ML-r2SCAN gives La3ScPd2 in Immm, No. 71 a g(E_F) of 1.03 per eV per atom. ML-r2SCAN predicts that VMoGeC in P63mc, No. 186 has a universal elastic anisotropy index of 0.61. ML-r2SCAN predicts that Ga2Fe6SiIr2Rh in P-1, No. 2 has a largest on-site spin moment (sphere-integrated) of 3.05 μB. ML-r²SCAN shifted to the HSE06 gap gives Li6TiSi2Ni3O12 in P21/c, No. 14 an Abbe number V_d of 35.9.